compound & space group & system & method & C$_{V}$ per unit volume [MJ/(m³ K)] \\
\hline
Ca2Cr2O7 & C2/m & at 300 K & ML-r²SCAN+U & 2.2 \\